Approximate values from a learned model for real and hypothetical materials (not calculations).

[ML-hybrid DFT (HSE06)] CN2O2Tm2 (P-3m1) (remark: 4f levels left out): predicted energy gap = 5.33 eV
[ML-r2SCAN+rVV10 with HSE06 band edges] 1L MoTe2/graphite interface (remark: this method failed a lab check): n-type SBH = 0.85 eV
[ML-r2SCAN+rVV10] ThRh3C (Pm-3m): predicted energy gap = 0.00 eV
[ML-DFT (r2SCAN)] Si(110)–Hf5Ga3 interface, with Be segregation: interfacial energy per unit area (γ_int) = 0.20 J/m2
[ML-r2SCAN+rVV10 with HSE06 band edges] hexagonal WS2(0001)/hexagonal Sc2O2S(0001) interface: ΔE_v (WS2 relative to Sc2O2S) = 0.47 eV
[ML-r2SCAN+rVV10] F-43m BeSe(110) on P63/mmc BN(0001) (remark: this method failed a lab check): work of separation = 0.26 J/m2
[ML-r2SCAN+rVV10] amorphous Ti47La31Sc17Zr5 oxide (remark: a learned potential made the glass): formation energy per atom (E_form) = -3.61 eV per atom
[ML-r2SCAN+rVV10 with HSE06 band edges] monolayer InSe on TiN(110) (remark: this method failed a lab check): n-type SBH = 0.64 eV
[ML-RPBE] InN2Ni2(100) (P42/mnm): E_ads(N) from RPBE = 1.14 eV
[ML-r2SCAN+rVV10 with HSE06 band edges] orthorhombic KO(010)/tetragonal HfO2(001) interface: ΔE_v (KO relative to HfO2) = 3.18 eV
[ML-r2SCAN+rVV10 with HSE06 band edges] bcc Cr(100)/cubic SrO(100) interface (remark: this method failed a lab check): n-type SBH = 0.82 eV
[ML-DFT (r2SCAN)] O12Sn4TiZr3 (P1): predicted energy gap = 2.32 eV
[ML-r2SCAN+rVV10 with HSE06 band edges] tetragonal CuAl2(211)/rhombohedral KLaS2(10-14) interface (remark: this method failed a lab check): n-type SBH = 0.78 eV
[ML-DFT (r2SCAN)] Ba2CuPdO5 (Cmc21): predicted energy gap = 0.14 eV
[ML-DFT (r2SCAN)] K2Nb3O8V (Im-3): elastic shear modulus = 89 GPa
[ML-DFT (r2SCAN)] Cr2Se3 (C2/m): unscreened plasma frequency = 0.93 eV
[ML-r2SCAN+rVV10] In5Pb2Te11W6 (P4/nmm): unscreened plasma frequency = 1.77 eV
[ML-DFT (r2SCAN)] B2BaOsRe(116) (I-4m2): WF = 2.99 eV
[ML-r2SCAN with HSE06 band edges] Cu4P8Si (I41/a), S on the P site (remark: further charges may be stable): (+/0) donor level above the valence band = 1.36 eV
[ML-DFT (r2SCAN)] BiAlGa2S6 (C2/c): electron effective mass = 0.73 m₀
[ML-DFT (r2SCAN)] Te4AuIn (Cmmm): unscreened plasma frequency = 4.55 eV
[ML-hybrid DFT (HSE06)] KSrAl3O6 (C2221): predicted energy gap = 5.64 eV
[ML-DFT (r2SCAN)] Pt (Im-3m), dilute Ti solute: heat of solution with respect to the pure elemental solute = -4.18 eV
[ML-DFT (r2SCAN)] BiCu2Ga2Mg3Pt4 (I4/mmm): K_0 = 113 GPa